Na2MnCl5 (Cmcm) / ML-r2SCAN+U+rVV10 / phonon free energy at 600 K -170 meV/atom